Calculated results with some random noise added

monoclinic HfO$_{2}$ in P2$_{1}$/c, no. 14, Si–F defect pair (Si$_{\mathrm{Hf}}$–F$_{\mathrm{O}}$) by approximate HSE06 -> binding energy (positive if they attract) (between neutral defects) 1.16 eV
alpha-Al2O3 in R-3c, Ca on Al's site next to a vacancy of Al by approximate HSE06 (remark: Ca_Al–v_Al(+2) can rearrange into a lower defect; the host may rearrange around Ca_Al–v_Al(+2); Ca_Al–v_Al(+1) can rearrange into a lower defect; a lower state of Ca_Al–v_Al(+1) may be missing; Ca_Al–v_Al can rearrange into a lower defect) -> transition level below conduction band (+2/+1) 7.92 eV
4H-SiC, complex formed by a substitutional vanadium impurity at the Si site and a substitutional B impurity at the C site by approximate HSE06 (remark: at or just beyond a band edge in HSE06) -> transition level above valence band (+1/0) 0.4 eV
alpha-SnO, vacancy–K defect pair (V$_{\mathrm{Sn}}$–K$_{\mathrm{Sn}}$) by approximate HSE06 (remark: the host may rearrange around K_Sn–v_Sn(-1); at or just beyond a band edge in HSE06) -> transition level above valence band (-1/-3) 0.1 eV
diamond (C), Ge–Al defect pair (Ge$_{\mathrm{C}}$–Al$_{\mathrm{C}}$) by approximate HSE06 -> transition level above valence band (0/-1) 2.96 eV
hafnium zirconium oxide HfZrO$_{4}$ in Pc, no. 7, Sr–Mg defect pair (Sr$_{\mathrm{Hf}}$–Mg$_{\mathrm{Hf}}$), alloy with ordered site occupancy by approximate HSE06 (remark: the host may rearrange around Mg_Hf(0)) -> binding energy (positive if they attract) (Mg_Hf(0) + Sr_Hf(0) → Mg_Hf–Sr_Hf(0)) 1.23 eV